# Surrogate-model predictions for materials that may not exist

With ML-r2SCAN+U, with HSE06's ε∞, we obtain for KFeO2 (space group Pna21) a static permittivity of 8.
With ML-DFT-r2SCAN, we obtain for orthorhombic In2TeO5 (space group Pnma) (remark: without LO-TO splitting) a top optical phonon of 736 cm-1.
With ML-HSE06+SOC, we obtain for CdTe0.25S0.75/GaP, pseudomorphic on InP(110) (remark: this method failed a lab check) a hole barrier from the first layer into the second of -0.5 eV.
With ML-r2SCAN+rVV10, we obtain for Cu2SiO4 (space group Fddd) a hole mass of 5 m_e.